Machine-learning estimates, not calculations

ML-estimated HSE06 predicts that F substituting for As next to one Zn atom in place of a host Ga atom in zinc-blende GaAs has a binding energy of the pair in charge state +1 of 1.11 eV.

estimated HSE06 gives the Ag_Al-Ca_Al pair in sapphire (Al2O3) a stabilization energy of the pair in Ag_Al(-2) + Ca_Al(-1) → Ag_Al–Ca_Al(-3) of -0.68 eV.

ML-predicted HSE06 predicts that a pair made of an interstitial H atom and an interstitial vanadium atom in beta-Si3N4 (P6_3/m, hexagonal) has an Eb for neutral pair from neutral constituents (energy cost of separating the pair) of 2.94 eV.

ML-predicted HSE06 gives vanadium at an interstitial site neighboring Mg on the B site in cubic boron nitride (BN) (F-43m, no. 216) (remark: shallow levels aren't counted) a trap level Et − Ev (+1/0) of 3.78 eV.